Estimated by a model fitted to DFT

According to ML-predicted r2SCAN+rVV10, the orthorhombic Y₃GaO₆(110)/trigonal AlPO₄(101̄0) interface has a separation work of 1.5 J/m^2.

According to ML-predicted r2SCAN+rVV10, the cubic LaPt₂(110)/spinel MgSc₂S₄(110) interface (remark: this method failed a lab check: work of separation) has a separation work of 2 J/m^2.

At the ML-predicted r2SCAN+rVV10 level, the cubic Ir(110)/cubic Cu₃TaS₄(110) interface (remark: this method failed a lab check: work of separation) shows a separation work of 2.3 J/m^2.

At the ML-predicted r2SCAN+rVV10 level, the AlB2-type ThNi₂(101̄1)/rhombohedral TlErS₂(0001) interface (remark: this method failed a lab check: work of separation) shows a separation work of 1.2 J/m^2.

According to ML-predicted r2SCAN+rVV10, the perovskite Ti₃AlC(100)/monoclinic Ni₃Sn₄(100) interface has a separation work of 3.1 J/m^2.

According to ML-predicted r2SCAN+rVV10, Pm-3m RuAl(100) on Fd-3m TiW(110) [bcc (110)] has a separation work of 6.1 J/m^2.

According to ML-predicted r2SCAN+rVV10, the hexagonal PdTe(101̄0)/cubic ZrC(100) interface has a separation work of 1.2 J/m^2.

According to ML-predicted r2SCAN+rVV10, the tetragonal AgIn₅Se₈(001)/tetragonal Ba₃In₂O₆(001) interface has a separation work of 0.5 J/m^2.

According to ML-predicted r2SCAN+rVV10, the orthorhombic ScGe₂(021)/hexagonal Re(101̄1) interface has a separation work of 4.1 J/m^2.

According to ML-predicted r2SCAN+rVV10, the cubic FeRh(110)/α-GaGeTe(0001) interface (remark: this method failed a lab check: work of separation) has a separation work of 0.8 J/m^2.

At the ML-predicted r2SCAN+rVV10 level, the A15 Nb₃Au(100)/tetragonal Pd₄Se(001) interface shows a separation work of 4.9 J/m^2.

According to ML-predicted r2SCAN+rVV10, I-42d AgInS2(101) on Pm-3m BaSnO3(110) has a separation work of 1 J/m^2.